Estimated by a model fitted to DFT

1. tetragonal VNi3(001) on hexagonal Cr2AlC(0001): estimated r2SCAN+rVV10 ideal work of separation (W_sep) 6.08 J/m²
2. β′-NbRu(111) on cubic RuSi(110): estimated r2SCAN+rVV10 (remark: this method failed a lab check: work of separation) ideal work of separation (W_sep) 4.88 J/m²
3. L12 NbRh3(100) on hexagonal Cr2AlC(0001): estimated r2SCAN+rVV10 ideal work of separation (W_sep) 5.62 J/m²
4. CsCl-type YbPd(110) on orthorhombic Sc2Te3(001): estimated r2SCAN+rVV10 (remark: this method failed a lab check: work of separation) ideal work of separation (W_sep) 1.23 J/m²
5. cubic HfB12(100) on cubic ThN(100): estimated r2SCAN+rVV10 ideal work of separation (W_sep) 3.92 J/m²
6. tetragonal WSi2(001) on bcc Mo(110): estimated r2SCAN+rVV10 ideal work of separation (W_sep) 4.76 J/m²
7. Re(0001) bonded to ReB2(11−20): estimated r2SCAN+rVV10 (remark: this method has passed no lab check, and failed one on pairs that react) separation work 5.48 J/m²
8. hexagonal Pt2Ge(10-10) on cubic K2PtCl6(100): estimated r2SCAN+rVV10 (remark: this method failed a lab check: work of separation) ideal work of separation (W_sep) 0.45 J/m²
9. monoclinic TaTe2(20-1) on hexagonal SrPd5(0001): estimated r2SCAN+rVV10 ideal work of separation (W_sep) 1.7 J/m²
10. tetragonal Pd4S(110) on fcc Al(111): estimated r2SCAN+rVV10 ideal work of separation (W_sep) 4.29 J/m²
11. Ccce AuSn4(010) on I41/amd Mg2NF(001): estimated r2SCAN+rVV10 (remark: this method failed a lab check: work of separation) ideal work of separation (W_sep) 0.73 J/m²
12. cubic CoSi2(110) on orthorhombic KAuO2(011): estimated r2SCAN+rVV10 (remark: this method failed a lab check: work of separation) ideal work of separation (W_sep) 1.92 J/m²
13. hexagonal Nb2AlC(0001) on monoclinic Zn2V2O7(110): estimated r2SCAN+rVV10 (remark: this method failed a lab check: work of separation) ideal work of separation (W_sep) 3.52 J/m²
14. hexagonal Nb3S4(11-20) on rhombohedral PtTe(0001): estimated r2SCAN+rVV10 ideal work of separation (W_sep) 0.39 J/m²
15. bcc Li(100) on perovskite NdScO3(101): estimated r2SCAN+rVV10 (remark: this method failed a lab check: work of separation) ideal work of separation (W_sep) 1.4 J/m²
16. tetragonal MnGa(001) on fcc Ag(100): estimated r2SCAN+rVV10 ideal work of separation (W_sep) 2.63 J/m²
17. hexagonal TaSi2(0001) on rhombohedral NaInSe2(01-12): estimated r2SCAN+rVV10 (remark: this method failed a lab check: work of separation) ideal work of separation (W_sep) 1.01 J/m²
18. monoclinic TaSe3(001) on tetragonal Nb3Si2(110): estimated r2SCAN+rVV10 ideal work of separation (W_sep) 2.65 J/m²
19. Fm-3m AcH2(110) on Ama2 Sr2SnS4(010): estimated r2SCAN+rVV10 (remark: this method failed a lab check: work of separation) ideal work of separation (W_sep) 1.75 J/m²
20. rhombohedral LaCuO3(11-20) on CsCl-type TmTl(110): estimated r2SCAN+rVV10 ideal work of separation (W_sep) 4.64 J/m²
21. CrB-type NiB(110) on TiSi2(111) [Fddd]: estimated r2SCAN+rVV10 ideal work of separation (W_sep) 3.54 J/m²
22. orthorhombic Pd7Se4(010) on rhombohedral KNdTe2(10-11): estimated r2SCAN+rVV10 (remark: this method failed a lab check: work of separation) ideal work of separation (W_sep) 1.06 J/m²
23. trigonal AgScSe2(10-10) on monoclinic TiS3(001): estimated r2SCAN+rVV10 ideal work of separation (W_sep) 0.26 J/m²
24. cubic MgPd(110) on hcp Lu(0001): estimated r2SCAN+rVV10 ideal work of separation (W_sep) 2.84 J/m²
25. cubic Ir(110) on orthorhombic LaGaO3(110): estimated r2SCAN+rVV10 (remark: this method failed a lab check: work of separation) ideal work of separation (W_sep) 1.66 J/m²
26. Imma BaAg2(011) on R-3 La4Ti3O12(0001): estimated r2SCAN+rVV10 (remark: this method failed a lab check: work of separation) ideal work of separation (W_sep) 1.02 J/m²
27. I41md TaP(101) on F-43m CdS(110): estimated r2SCAN+rVV10 (remark: this method failed a lab check: work of separation) ideal work of separation (W_sep) 1.71 J/m²
28. I4/mcm Ta5Si3(110) on I4/mmm In(001): estimated r2SCAN+rVV10 ideal work of separation (W_sep) 2.51 J/m²
29. bcc Nb(100) on cubic PbTe(110): estimated r2SCAN+rVV10 (remark: this method failed a lab check: work of separation) ideal work of separation (W_sep) 2.08 J/m²
30. P63/mmc Ti2AlN(0001) on P63/mcm Zr5Si3(0001): estimated r2SCAN+rVV10 ideal work of separation (W_sep) 4.23 J/m²
31. Pm-3m FeNi3(110) on P63/mmc Ti(0001): estimated r2SCAN+rVV10 ideal work of separation (W_sep) 5.38 J/m²
32. cubic ScPt3(111) on cubic TlBr(110): estimated r2SCAN+rVV10 (remark: this method failed a lab check: work of separation) ideal work of separation (W_sep) 1.13 J/m²